Machine-learning estimates, not calculations

- α-Al2O3, interstitial Fe atoms with charge +1: ML-estimated r2SCAN activation energy for migration 2.66 eV